# Estimates from a network trained on simulations

* monoclinic CaZnSi2O6 (space group C2/c), at 300 K: ML-r²SCAN+U frequency below which heat is carried (50%) 83.8 cm-1
* orthorhombic Sc2TeSe2 (space group Imm2), at 300 K: ML-r²SCAN+rVV10 frequency below which heat is carried (50%) 52.7 cm-1
* cubic Mg2Sb2O7 (space group Fd-3m), at 300 K: ML-r2SCAN meta-GGA frequency below which heat is carried (50%) 74.9 cm-1
* Cu5ScO4 (space group P21/c), at 300 K: ML-r2SCAN meta-GGA frequency below which heat is carried (50%) 51.9 cm-1
* trigonal BaZnSe2 (space group P3m1), at 300 K: ML-r²SCAN+rVV10 frequency below which heat is carried (50%) 41.7 cm-1
* trigonal BaZrTeO6 (space group P312), at 300 K: ML-r²SCAN+U frequency below which heat is carried (50%) 57.2 cm-1
* rhombohedral Sb2Te2O (space group R-3m), at 300 K: ML-r²SCAN+rVV10 frequency below which heat is carried (50%) 36.6 cm-1
* orthorhombic Ga3BiH4O8 (space group Imm2), at 300 K: ML-r²SCAN+U frequency below which heat is carried (50%) 50.9 cm-1
* orthorhombic BaLa2O4 (space group Pnma), at 300 K: ML-r2SCAN meta-GGA frequency below which heat is carried (50%) 49.9 cm-1
* rhombohedral Sr6InCr(BO3)6 (space group R-3), at 300 K: ML-r²SCAN+U frequency below which heat is carried (50%) 57.2 cm-1
* orthorhombic CdNbO3Cl (space group Pnma), at 300 K: ML-r2SCAN meta-GGA frequency below which heat is carried (50%) 59.9 cm-1
* hexagonal Sc3WO6(BO3) (space group P6_3), at 300 K: ML-r2SCAN meta-GGA frequency below which heat is carried (50%) 61.9 cm-1